Task: estimate the ML-r2SCAN+rVV10 result for Cs4Hf3Se14 in C2/c.
Answer: hole mass 2.04 m_e